Estimated by a model fitted to DFT

[ML-hybrid DFT (HSE06)] monoclinic HfO2, In–N complex (In(Hf)–N(i)) (remark: shallow levels aren't counted): transition level ε(2-/4-) measured from the VBM = 3.92 eV